Surrogate-model predictions

Calculations on cubic KMgF₃(100) with a cubic AlP(110) overlayer with surrogate r²SCAN+rVV10 yield a work per unit area to separate the interface into two free surfaces of 0.61 J/m2. With surrogate r²SCAN+rVV10, we obtain for Fm-3m ScN(100) on Fm-3m K2O(111) a work per unit area to separate the interface into two free surfaces of 0.34 J/m2. With surrogate r²SCAN+rVV10, we obtain for tetragonal Zr₃Te(110) with a cubic ScPt(110) overlayer a work per unit area to separate the interface into two free surfaces of 3.01 J/m2. With surrogate r²SCAN+rVV10, we obtain for Pnma NiGe(101) on Fm-3m Co2MnSi(111) a work per unit area to separate the interface into two free surfaces of 4.06 J/m2. With surrogate r²SCAN+rVV10, we obtain for Be(0001) in contact with MgGa₂O₄(001) (remark: this method failed a lab check: a work of adhesion's change between two substrates) a reversible work per unit area to separate the interface into two free surfaces of 0.64 J/m2. Calculations on anti-ThCr2Si2-type Gd₂BiO₂(001) with a hexagonal MoP(0001) overlayer with surrogate r²SCAN+rVV10 yield a work per unit area to separate the interface into two free surfaces of 3.41 J/m2. Calculations on I4/mcm Cr5B3(101) on P21/c Pd7Se2(001) with surrogate r²SCAN+rVV10 yield a work per unit area to separate the interface into two free surfaces of 3.94 J/m2. Calculations on monoclinic ScTaO₄(110) with a tetragonal Ti₅Te₄(100) overlayer with surrogate r²SCAN+rVV10 (remark: this method failed a lab check: work of separation) yield a work per unit area to separate the interface into two free surfaces of 0.78 J/m2. Calculations on monoclinic TaSb₂(001) with an orthorhombic HfSi(001) overlayer with surrogate r²SCAN+rVV10 yield a work per unit area to separate the interface into two free surfaces of 2.71 J/m2. Calculations on tetragonal SnO₂(110) with an orthorhombic Ag₂GeO₃(001) overlayer with surrogate r²SCAN+rVV10 yield a work per unit area to separate the interface into two free surfaces of 1.78 J/m2. With surrogate r²SCAN+rVV10, we obtain for cubic InAs(110) with a tetragonal BaNb₄O₆(001) overlayer (remark: this method failed a lab check: work of separation) a work per unit area to separate the interface into two free surfaces of 0.67 J/m2. With surrogate r²SCAN+rVV10, we obtain for P6/mmm HfB2(11-20) on R-3m Ba2NF(0001) (remark: this method failed a lab check: work of separation) a work per unit area to separate the interface into two free surfaces of 1.31 J/m2. With surrogate r²SCAN+rVV10, we obtain for rhombohedral KPrTe₂(101̄4) with a hexagonal Zn(0001) overlayer (remark: this method failed a lab check: work of separation) a work per unit area to separate the interface into two free surfaces of 0.6 J/m2. Calculations on γ-Ca₂GeO₄(010) with a tetragonal Hf₃Ge(100) overlayer with surrogate r²SCAN+rVV10 (remark: this method failed a lab check: work of separation) yield a work per unit area to separate the interface into two free surfaces of 2.53 J/m2. Calculations on Ibam Ti6Ge5(110) on C2/c Pd5B2(201) with surrogate r²SCAN+rVV10 yield a work per unit area to separate the interface into two free surfaces of 3.33 J/m2. Calculations on cubic Rb₂PbCl₆(111) with a cubic YH₂(111) overlayer with surrogate r²SCAN+rVV10 (remark: this method failed a lab check: work of separation) yield a work per unit area to separate the interface into two free surfaces of 2.46 J/m2. Calculations on MAX-phase Ti₂GaN(101̄0) with a tetragonal SrGa₄(103) overlayer with surrogate r²SCAN+rVV10 yield a work per unit area to separate the interface into two free surfaces of 1.44 J/m2. With surrogate r²SCAN+rVV10, we obtain for post-perovskite CaPtO₃(110) with a cubic K₂Se(110) overlayer a work per unit area to separate the interface into two free surfaces of 1.22 J/m2. Calculations on P-6m2 MoP(10-10) on P213 RhSi(100) with surrogate r²SCAN+rVV10 yield a work per unit area to separate the interface into two free surfaces of 2.51 J/m2. With surrogate r²SCAN+rVV10, we obtain for ilmenite-type CaSnO₃(0001) with an orthorhombic MgSiN₂(010) overlayer a work per unit area to separate the interface into two free surfaces of 1.39 J/m2. With surrogate r²SCAN+rVV10, we obtain for tetragonal CuInS₂(110) with a tetragonal TiGa₃(001) overlayer (remark: this method failed a lab check: work of separation) a work per unit area to separate the interface into two free surfaces of 1.67 J/m2. With surrogate r²SCAN+rVV10, we obtain for hexagonal Hf₅Ge₃(101̄0) with a bct In(001) overlayer a work per unit area to separate the interface into two free surfaces of 2.61 J/m2. With surrogate r²SCAN+rVV10, we obtain for cubic BAs(110) with a monoclinic MoO₂(101̄) overlayer (remark: this method failed a lab check: work of separation) a work per unit area to separate the interface into two free surfaces of 2.68 J/m2. Calculations on cubic CsPbF₃(100) with a trigonal Li₂ZrF₆(101̄0) overlayer with surrogate r²SCAN+rVV10 yield a work per unit area to separate the interface into two free surfaces of 0.71 J/m2.